Machine-learning estimates, not calculations

{"formula": "β-silicon nitride", "case": "Va_N–Fe_Si center", "xc": "estimated HSE", "binding energy (positive if they attract) (between neutral defects) [eV]": 3.83}
{"formula": "α-Al2O3", "sg": "R-3c", "case": "Be on Al's site next to Zr on Al's site", "xc": "ML-HSE", "binding energy (positive if they attract) (Fermi level at mid-gap) [eV]": 0.81}
{"formula": "Si (silicon)", "case": "Na_i–Fe_i center", "xc": "surrogate HSE", "binding energy (positive if they attract) (between neutral defects) [eV]": 0.15}
{"formula": "tetragonal strontium titanate", "case": "Li_Sr–B_Sr center", "xc": "ML-estimated HSE", "binding energy (positive if they attract) (Fermi level at mid-gap) [eV]": 0.18}
{"formula": "monoclinic zirconia", "sg": "P2_1/c", "case": "Zr_i–Mg_Zr center", "xc": "ML-predicted HSE", "binding energy (positive if they attract) (Mg_Zr(-1) + Zr_i(+4) → Mg_Zr–Zr_i(+3)) [eV]": 1.98}
{"formula": "GaAs (gallium arsenide)", "case": "N_As–C_Ga center", "xc": "estimated HSE", "binding energy (positive if they attract) (between neutral defects) [eV]": 0.37}
{"formula": "m-hafnium oxide", "case": "N_i–F_i center", "xc": "surrogate HSE", "binding energy (positive if they attract) (F_i(-1) + N_i(-3) → F_i–N_i(-4)) [eV]": -0.1}
{"formula": "wurtzite beryllium oxide", "case": "Cu_i–As_Be center", "xc": "ML-predicted HSE", "binding energy (positive if they attract) (As_Be(+2) + Cu_i(+2) → As_Be–Cu_i(+4)) [eV]": -2.35}
{"formula": "zincblende SiGe", "sg": "F-43m", "case": "Zn_Ge–Mg_Si center, ordered alloy structure", "xc": "ML-predicted HSE", "binding energy (positive if they attract) (Mg_Si(0) + Zn_Ge(-2) + 2 h⁺ → Mg_Si–Zn_Ge(0)) [eV]": 0.85}
{"formula": "2H-tungsten diselenide", "case": "Si_W–Si_W center", "xc": "estimated HSE", "binding energy (positive if they attract) (between neutral defects) [eV]": 0.17}
{"formula": "α-quartz silica", "case": "Na_Si–Be_Si center", "xc": "ML-HSE", "binding energy (positive if they attract) (Be_Si(-2) + Na_Si(-3) → Be_Si–Na_Si(-5)) [eV]": -2.91}
{"formula": "c-boron arsenide", "case": "Li_i–Cd_B center", "xc": "ML-estimated HSE", "binding energy (positive if they attract) (Fermi level at the valence band's top) [eV]": 0.45}
{"formula": "sinoite (disilicon dinitride oxide)", "case": "Va_N–Be_Si center", "xc": "ML-predicted HSE", "binding energy (positive if they attract) (between neutral defects) [eV]": 4.92}
{"formula": "HfZrO4", "sg": "Pc", "case": "La on Hf's site next to Mg on Zr's site, an ordered alloy", "xc": "ML-HSE", "binding energy (positive if they attract) (La_Hf(-1) + Mg_Zr(0) → La_Hf–Mg_Zr(-1)) [eV]": 0.94}
{"formula": "diamond (carbon)", "case": "complex formed by interstitial vanadium and a substitutional Sc dopant", "xc": "ML-HSE", "binding energy (positive if they attract) (Sc_C(-1) + vanadium_i(+2) → Sc_C–vanadium_i(+1)) [eV]": 3.69}
{"formula": "fluorite ceria", "case": "Y_Ce–N_O center", "xc": "ML-predicted HSE", "binding energy (positive if they attract) (Fermi level at mid-gap) [eV]": 0.47}
{"formula": "monoclinic gallium oxide", "case": "Fe_Ga–B_Ga center", "xc": "ML-estimated HSE", "binding energy (positive if they attract) (B_Ga(0) + Fe_Ga(-1) → B_Ga–Fe_Ga(-1)) [eV]": 0.18}
{"formula": "MgO (magnesium oxide)", "case": "La_Mg–Cl_O center", "xc": "estimated HSE", "binding energy (positive if they attract) (Cl_O(+1) + La_Mg(+1) + 2 e⁻ → Cl_O–La_Mg(0)) [eV]": -0.07}
{"formula": "CuAu-I ordered InGaAs2", "sg": "P-4m2", "case": "Sn on In's site next to interstitial Cl, an ordered alloy", "xc": "ML-predicted HSE", "binding energy (positive if they attract) (Sn_In(+1) + Cl_i(-1) → Sn_In–Cl_i(0)) [eV]": 0.45}
{"formula": "hafnon (hafnium silicate)", "case": "F_i–Ge_Hf center", "xc": "estimated HSE", "binding energy (positive if they attract) (Ge_Hf(0) + F_i(0) → Ge_Hf–F_i(0)) [eV]": 0.52}
{"formula": "wurtzite ZnO", "sg": "P63mc", "case": "Si on Zn's site next to Ta on Zn's site", "xc": "surrogate HSE", "binding energy (positive if they attract) (Si_Zn(+2) + Ta_Zn(+2) → Si_Zn–Ta_Zn(+4)) [eV]": -1.68}
{"formula": "2H-molybdenum disulfide", "case": "Ni_i–Nb_Mo center", "xc": "ML-HSE", "binding energy (positive if they attract) (between neutral defects) [eV]": 1.3}
{"formula": "zinc-blende CdTe", "sg": "F-43m", "case": "I on Te's site next to interstitial H", "xc": "surrogate HSE", "binding energy (positive if they attract) (between neutral defects) [eV]": 1.03}
{"formula": "4H-silicon carbide", "case": "Va_C–Te_C center", "xc": "ML-HSE", "binding energy (positive if they attract) (Te_C(+1) + v_C(0) → Te_C–v_C(+1)) [eV]": 2.7}
{"formula": "zircon (ZrSiO4)", "case": "Be_i–Mg_Si center", "xc": "estimated HSE", "binding energy (positive if they attract) (between neutral defects) [eV]": 9.3}
{"formula": "rutile TiO2", "sg": "P42/mnm", "case": "Ge on Ti's site next to interstitial Cl", "xc": "surrogate HSE", "binding energy (positive if they attract) (Ge_Ti(0) + Cl_i(0) → Ge_Ti–Cl_i(0)) [eV]": 0.06}
{"formula": "tetragonal rutile tin dioxide", "case": "P_Sn–Al_Sn center", "xc": "estimated HSE", "binding energy (positive if they attract) (Fermi level at the conduction band's bottom) [eV]": 0.55}
{"formula": "cubic boron nitride", "case": "Ni_i–Va_N center", "xc": "ML-predicted HSE", "binding energy (positive if they attract) (v_N(0) + Ni_i(0) → v_N–Ni_i(0)) [eV]": 4.07}
{"formula": "tetragonal germanium dioxide", "case": "P_Ge–As_Ge center", "xc": "estimated HSE", "binding energy (positive if they attract) (As_Ge(-1) + P_Ge(+1) → As_Ge–P_Ge(0)) [eV]": 0.84}
{"formula": "AlN (aluminum nitride)", "case": "In_Al–Cd_Al center", "xc": "ML-predicted HSE", "binding energy (positive if they attract) (between neutral defects) [eV]": 0}
{"formula": "GaN (gallium nitride)", "case": "Nb_Ga–C_Ga center", "xc": "estimated HSE", "binding energy (positive if they attract) (Fermi level at the valence band's top) [eV]": -0.24}
{"formula": "Cu2O (cuprous oxide)", "sg": "Pn-3m", "case": "complex formed by interstitial vanadium and a Mg atom occupying a Cu lattice site", "xc": "estimated HSE", "binding energy (positive if they attract) (Mg_Cu(+1) + vanadium_i(+1) → Mg_Cu–vanadium_i(+2)) [eV]": -0.02}